{"compound": "Ba₂SbScO₅", "space_group": "Cmc2₁, #36", "method": "ML-r2SCAN+rVV10", "elastic constant (C13) [GPa]": 39}
{"compound": "Ir₈Si₂P", "space_group": "C2/m, #12", "method": "ML-r²SCAN", "elastic constant (C13) [GPa]": 216}
{"compound": "RuSrSiN", "space_group": "Pm, #6", "method": "ML-r²SCAN", "elastic constant (C13) [GPa]": 74}
{"compound": "AuCo₂Hf₃", "space_group": "P4/mmm, #123", "method": "ML-r²SCAN", "elastic constant (C13) [GPa]": 117}
{"compound": "MoBaOF₄", "space_group": "Pbcm, #57", "method": "ML-r2SCAN+U", "elastic constant (C13) [GPa]": 37}
{"compound": "Be₂Sb₂O₇", "space_group": "Imma, #74", "method": "ML-r²SCAN", "elastic constant (C13) [GPa]": 124}
{"compound": "Ba₃AlGe₂As₃Pd₆", "space_group": "I4/mmm, #139", "method": "ML-r²SCAN", "elastic constant (C13) [GPa]": 59}
{"compound": "YF₃", "space_group": "P3̄c1, #165", "method": "ML-r²SCAN", "elastic constant (C13) [GPa]": 95}
{"compound": "Au₄HfY", "space_group": "P4/mmm, #123", "method": "ML-r²SCAN", "elastic constant (C13) [GPa]": 99}
{"compound": "Au₂Ru₉AgNb₈Sc₄", "space_group": "P3m1, #156", "method": "ML-r²SCAN", "elastic constant (C13) [GPa]": 128}
{"compound": "NiPtSi2", "space_group": "P21/m", "method": "ML-r²SCAN", "elastic constant (C13) [GPa]": 130}
{"compound": "RhRu₁₃Fe₂V₁₂", "space_group": "P4/mmm, #123", "method": "ML-r²SCAN", "elastic constant (C13) [GPa]": 182}
{"compound": "ZrSr₄N₄", "space_group": "P1̄, #2", "method": "ML-r²SCAN", "elastic constant (C13) [GPa]": 53}
{"compound": "SrB₂O₄", "space_group": "Pnma, #62", "method": "ML-r²SCAN", "elastic constant (C13) [GPa]": 48}
{"compound": "In₄Ba₅Te₄S₇", "space_group": "Imm2, #44", "method": "ML-r2SCAN+rVV10", "elastic constant (C13) [GPa]": 23}
{"compound": "Zn₆Au₆Ca", "space_group": "Immm, #71", "method": "ML-r²SCAN", "elastic constant (C13) [GPa]": 87}